Estimates, from a fitted model

ML-estimated band gap [eV]
AgBi0.93Sn1.07S4 1.1
Cr0.5Bi0.5BrO (space group #129) 1.8
Fe2 Si1 Zr1 0.44
K0.25Li2.75N 2.1
Cs1 O6 S2 Sc1 5.5
Ag1 Bi1 S1 Te1 0.31
Cs1 Cu1 S4 Tb2 2.0
Gd1.95Yb0.05SO2 4.6
RuSi0.3Ge0.7 0.20
Cu0.147Na0.003Sb2Se3 1.0
CaSc1.7In0.3S4 (space group #62) 2.3
Ni1 O8 Si2 Sr3 4.4
Tl2Te0.92Se0.08Br6 2.0
RbSi2As3 1.2
Cl1 Hg1 I1 3.1
Tb2ZrTe2S3 0.9
Ba(NaAs)2 0.78
Hf3 Hg2 Li6 S14 Sr3 2.6
C6 K1 N6 Na2 Rh1 5.8
ErGdCu0.6Ag0.4S3 1.9
Au1 K1 O8 Te2 2.5
Zn0.25Mg0.75S 4.5
Ba3 Ge1 S8 Sb2 2.0
Ce2 Cs1 Ir1 Te4 0.77
C1 Cs1 K1 N2 4.1
Ba2NaRe0.95Os0.05O6 2.0
La3 O14 Sb3 Zn2 3.9
La0.95Fe0.05Ta3O9 3.7
B4ICl3O4 5.5
GaSb0.7As0.3 0.68
Cs2 S11 Sn3 Ta2 1.7
KPbCO3F (space group P-6m2) 4.4